Approximate values from a learned model for known or invented materials

ML-r2SCAN with HSE06 band edges run on Er3Si5/aluminum phosphide (110) metal-semiconductor junction (remark: this method failed a lab check; 4f levels left out) finished: electron barrier = 0.61 eV
ML-r2SCAN with HSE06 band edges run on Nb3Os/diamond(001) metal-semiconductor junction (remark: this method failed a lab check) finished: electron barrier = 3.97 eV
ML-r2SCAN with HSE06 band edges run on LaPd5 on GaP(001) (remark: this method failed a lab check) finished: electron barrier = 1.29 eV
ML-r2SCAN with HSE06 band edges run on AgZn/3C-SiC(110) metal-semiconductor junction (remark: this method failed a lab check) finished: electron barrier = 0.72 eV
ML-r2SCAN with HSE06 band edges run on V3Ge/aluminum nitride (000-1) metal-semiconductor junction (remark: this method failed a lab check) finished: electron barrier = 2.33 eV
ML-r2SCAN with HSE06 band edges run on osmium diboride/silicon(001) metal-semiconductor junction, with interfacial Pt (remark: this method failed a lab check) finished: electron barrier = 0.65 eV
ML-r2SCAN with HSE06 band edges run on yttrium monotelluride/β-Ga2O3(010) metal-semiconductor junction (remark: this method failed a lab check) finished: electron barrier = 0.11 eV
ML-r2SCAN with HSE06 band edges run on scandium dodecaboride/β-Ga2O3(100) metal-semiconductor junction (remark: this method failed a lab check) finished: electron barrier = 0.11 eV
ML-r2SCAN with HSE06 band edges run on La2Sn5/β-Ga2O3(010) metal-semiconductor junction (remark: this method failed a lab check) finished: electron barrier = 0.31 eV
ML-r2SCAN with HSE06 band edges run on scandium antimonide/silicon(111) metal-semiconductor junction (remark: this method failed a lab check) finished: electron barrier = 0.29 eV
ML-r2SCAN with HSE06 band edges run on rhenium trioxide/silicon(111) metal-semiconductor junction, with interfacial Cl (remark: this method failed a lab check) finished: electron barrier = 0.54 eV
ML-r2SCAN with HSE06 band edges run on YPd3/diamond(001) metal-semiconductor junction (remark: this method failed a lab check) finished: electron barrier = 4.38 eV
ML-r2SCAN with HSE06 band edges run on Sc3RuC4/gallium arsenide (001) metal-semiconductor junction (remark: this method failed a lab check) finished: electron barrier = 0.34 eV
ML-r2SCAN with HSE06 band edges run on chromium monogermanide/6H-SiC(000-1) metal-semiconductor junction (remark: this method failed a lab check) finished: electron barrier = 1.30 eV
ML-r2SCAN with HSE06 band edges run on scandium diboride/β-Ga2O3(-201) metal-semiconductor junction (remark: this method failed a lab check) finished: electron barrier = -0.26 eV
ML-r2SCAN with HSE06 band edges run on Yb3Ge5/aluminum nitride (000-1) metal-semiconductor junction (remark: this method failed a lab check) finished: electron barrier = 3.21 eV